Properties predicted by machine learning for known or invented materials:

BaRuTeO6 (P-31c, #163) | ML-DFT-r2SCAN (remark: without LO-TO splitting) | highest zone-center phonon frequency 683 cm-1
Na5Ni9O16 (P2/m, #10) | ML-DFT-r2SCAN (remark: without LO-TO splitting) | highest zone-center phonon frequency 650 cm-1
Zr3Zn3Pb (Fd-3m, #227) | ML-DFT-r2SCAN (remark: without LO-TO splitting) | highest zone-center phonon frequency 237 cm-1
Ca4AgO5 (C2/m, #12) | ML-DFT-r2SCAN (remark: without LO-TO splitting) | highest zone-center phonon frequency 479 cm-1
K4BiNp3S8 (Pnma, #62) | ML-DFT-r2SCAN (remark: without LO-TO splitting) | highest zone-center phonon frequency 290 cm-1
Co3CrSe4 (P-43m) | ML-r²SCANh (remark: without LO-TO splitting) | highest zone-center phonon frequency 313 cm-1
CaHo2S4 (P2/m) | ML-r²SCAN+rVV10 (remark: without LO-TO splitting) | highest zone-center phonon frequency 315 cm-1
Ta2Al2VSi2 (P-43m, #215) | ML-DFT-r2SCAN (remark: without LO-TO splitting) | highest zone-center phonon frequency 424 cm-1
AgSr2GaSe2S2 (Cm, #8) | ML-r²SCAN+rVV10 (remark: without LO-TO splitting) | highest zone-center phonon frequency 352 cm-1
Sm2ZnGe2 (P4/mbm, #127) | ML-DFT-r2SCAN (remark: without LO-TO splitting) | highest zone-center phonon frequency 228 cm-1
Mg3Te2S (Cc) | ML-r²SCAN+rVV10 (remark: without LO-TO splitting) | highest zone-center phonon frequency 331 cm-1
Sr3Si5 (Cmcm, #63) | ML-DFT-r2SCAN (remark: without LO-TO splitting) | highest zone-center phonon frequency 428 cm-1
Sr3BiN (Pm-3m, #221) | ML-r²SCAN+rVV10 (remark: without LO-TO splitting) | highest zone-center phonon frequency 247 cm-1
Ca2NdRuO6 (Pc, #7) | ML-r²SCAN+U (remark: without LO-TO splitting) | highest zone-center phonon frequency 712 cm-1
Rb2BePo2 (Ibam) | ML-r²SCAN+rVV10 (remark: without LO-TO splitting) | highest zone-center phonon frequency 437 cm-1
NbOF3 (P-42_1m, #113) | ML-r²SCAN+rVV10 (remark: without LO-TO splitting) | highest zone-center phonon frequency 921 cm-1
NaGaGeO4 (P-6m2, #187) | ML-DFT-r2SCAN (remark: without LO-TO splitting) | highest zone-center phonon frequency 866 cm-1
LaSbSiO6 (P21/m) | ML-DFT-r2SCAN (remark: without LO-TO splitting) | highest zone-center phonon frequency 914 cm-1
SrCa2S3 (P-3m1, #164) | ML-DFT-r2SCAN (remark: without LO-TO splitting) | highest zone-center phonon frequency 305 cm-1
CaTa2As2O11 (P-31m, #162) | ML-DFT-r2SCAN (remark: without LO-TO splitting) | highest zone-center phonon frequency 834 cm-1
Ca7W4O19 (C2/m, #12) | ML-r²SCANh (remark: without LO-TO splitting) | highest zone-center phonon frequency 923 cm-1
Mg2ScSbN4 (P2/c) | ML-DFT-r2SCAN (remark: without LO-TO splitting) | highest zone-center phonon frequency 661 cm-1
Sc2Cu (P63/mmc) | ML-DFT-r2SCAN (remark: without LO-TO splitting) | highest zone-center phonon frequency 237 cm-1
Rb4CaMgNb8Te12O12 (P1, #1) | ML-DFT-r2SCAN (remark: without LO-TO splitting) | highest zone-center phonon frequency 893 cm-1
BaFe2O4 (I4_1/a, #88) | ML-DFT-r2SCAN (remark: without LO-TO splitting) | highest zone-center phonon frequency 728 cm-1
POF (P21) | ML-r²SCAN+rVV10 (remark: without LO-TO splitting) | highest zone-center phonon frequency 958 cm-1
SrGaGe2Ru (Pm-3m) | ML-DFT-r2SCAN (remark: without LO-TO splitting) | highest zone-center phonon frequency 244 cm-1
Cs4CuGaTe4 (P-1, #2) | ML-r²SCAN+rVV10 (remark: without LO-TO splitting) | highest zone-center phonon frequency 219 cm-1
MgNiAs (F-43m, #216) | ML-DFT-r2SCAN (remark: without LO-TO splitting) | highest zone-center phonon frequency 272 cm-1
CsAgNpSe3 (Cmcm, #63) | ML-r²SCAN+rVV10 (remark: without LO-TO splitting) | highest zone-center phonon frequency 200 cm-1
Al4RuO8 (C2/m, #12) | ML-DFT-r2SCAN (remark: without LO-TO splitting) | highest zone-center phonon frequency 870 cm-1
Al3ZnPd8 (P-3, #147) | ML-DFT-r2SCAN (remark: without LO-TO splitting) | highest zone-center phonon frequency 300 cm-1